Estimated by a model fitted to DFT

| Compound | Method | Remark | Result |
|---|---|---|---|
| MAX-phase Ti2AlN(0001) with a cubic TiN(100) overlayer | ML-predicted r2SCAN+rVV10 | - | interface separation energy 3.18 J m-2 |
| body-centered tetragonal In(001) with a tetragonal Sn(101) overlayer | ML-predicted r2SCAN+rVV10 | - | interface separation energy 0.97 J m-2 |
| C15 LuIr2(100) with a fcc Ag(100) overlayer | ML-predicted r2SCAN+rVV10 | - | interface separation energy 2.59 J m-2 |
| bcc V(110) with a hexagonal Hf(10-11) overlayer | ML-predicted r2SCAN+rVV10 | - | interface separation energy 4.16 J m-2 |
| cubic ScSb(100) with a tetragonal Fe2B(211) overlayer | ML-predicted r2SCAN+rVV10 | - | interface separation energy 2.04 J m-2 |
| P63/mmc BaNiO3(11-20) on Fm-3m KI(100) | ML-predicted r2SCAN+rVV10 | - | interface separation energy 0.55 J m-2 |
| cubic ZrRh3(110) with a monoclinic Pt6Si5(001) overlayer | ML-predicted r2SCAN+rVV10 | - | interface separation energy 4.63 J m-2 |
| orthorhombic Rb2Se3(110) with a cubic NaCl(100) overlayer | ML-predicted r2SCAN+rVV10 | - | interface separation energy 0.2 J m-2 |
| tetragonal Ta2Si(101) with a cubic MgAg(100) overlayer | ML-predicted r2SCAN+rVV10 | - | interface separation energy 2.62 J m-2 |
| Fm-3m Th(111) on Cmcm ZrSi2(001) | ML-predicted r2SCAN+rVV10 | - | interface separation energy 2.71 J m-2 |
| cubic SrO(100) with a rhombohedral GeTe(11-20) overlayer | ML-predicted r2SCAN+rVV10 | - | interface separation energy 0.4 J m-2 |
| NiSi(011)–Sn(100) interface | ML-predicted r2SCAN+rVV10 | this method has passed no lab check, and failed one on pairs that react | work of interfacial separation per unit area 1.79 J m-2 |
| half-Heusler DyNiSb(110) with an orthorhombic GeSe(100) overlayer | ML-predicted r2SCAN+rVV10 | - | interface separation energy 1.04 J m-2 |
| hexagonal AuSn(0001) with a cubic LaH2(111) overlayer | ML-predicted r2SCAN+rVV10 | - | interface separation energy 2.06 J m-2 |
| PuBr3-type DyCl3(021) with a δ-Ni2Si(100) overlayer | ML-predicted r2SCAN+rVV10 | this method failed a lab check: work of separation | interface separation energy 0.86 J m-2 |
| I4/mmm Gd2BiO2(001) on R-3m BaTiF6(11-20) | ML-predicted r2SCAN+rVV10 | this method failed a lab check: work of separation | interface separation energy 2.07 J m-2 |
| hexagonal InN(0001)A with an antiperovskite Ti3InN(111) overlayer | ML-predicted r2SCAN+rVV10 | this method failed a lab check: work of separation | interface separation energy 3.81 J m-2 |
| P4/nmm ZrSiSe(001) on P63mc MoN(10-10) | ML-predicted r2SCAN+rVV10 | - | interface separation energy 0.71 J m-2 |
| L21 Co2FeAl(110) with a D0a TaNi3(010) overlayer | ML-predicted r2SCAN+rVV10 | - | interface separation energy 4.39 J m-2 |
| cubic MgAl2O4(100) with an antiperovskite Ti3AlN(110) overlayer | ML-predicted r2SCAN+rVV10 | this method failed a lab check: work of separation | interface separation energy 3.32 J m-2 |
| P42/nmc Nb4O5(100) on Pm-3m TiIr3(110) | ML-predicted r2SCAN+rVV10 | - | interface separation energy 4.6 J m-2 |
| cubic ZrRu(100) with a hexagonal Pt2Si3(0001) overlayer | ML-predicted r2SCAN+rVV10 | - | interface separation energy 4.94 J m-2 |
| cubic SrMg(100) with a hexagonal Dy(10-10) overlayer | ML-predicted r2SCAN+rVV10 | - | interface separation energy 1.6 J m-2 |
| cubic SrTl(111) with a cubic YB6(111) overlayer | ML-predicted r2SCAN+rVV10 | - | interface separation energy 1.43 J m-2 |
| hexagonal Ho(0001) with a tetragonal Mo3B2(100) overlayer | ML-predicted r2SCAN+rVV10 | - | interface separation energy 4.11 J m-2 |
| Pa-3 MgTe2(110) on R-3c AlF3(10-14) | ML-predicted r2SCAN+rVV10 | - | interface separation energy 0.76 J m-2 |
| Pm-3m HfRu(111) on P63/mmc AuSn(0001) | ML-predicted r2SCAN+rVV10 | - | interface separation energy 4.08 J m-2 |
| hexagonal GaS(0001) with a hexagonal Tc(0001) overlayer | ML-predicted r2SCAN+rVV10 | this method failed a lab check: work of separation | interface separation energy 1.13 J m-2 |
| AlF3(01−12)–Ca(111) interface | ML-predicted r2SCAN+rVV10 | this method failed a lab check: a work of adhesion's change between two substrates | work of interfacial separation per unit area 1.08 J m-2 |
| Pm-3m Ni3Si(100) on P63mc InN(10-10) | ML-predicted r2SCAN+rVV10 | this method failed a lab check: work of separation | interface separation energy 2.9 J m-2 |
| cubic YH2(111) with a tetragonal CoSn2(101) overlayer | ML-predicted r2SCAN+rVV10 | - | interface separation energy 1.51 J m-2 |
| bcc Ta(100) with a cubic Nb3Al2C(100) overlayer | ML-predicted r2SCAN+rVV10 | - | interface separation energy 4.36 J m-2 |